| compound | space group | theory | solar energy absorption of an opaque layer [%] |
|---|---|---|---|
| Ir₉Ag₉GaAl₈Sc₈ | P-62m | ML-r²SCAN | 41.7 |
| PtLa₃ | Pnma | ML-r²SCAN | 35.0 |
| Bi₃Sn₃Zr₂S₁₆ | R-3m | ML-r²SCAN | 72.0 |
| NaLa₄TeSe₂ | P2/m | ML-r2SCAN+rVV10 | 50.2 |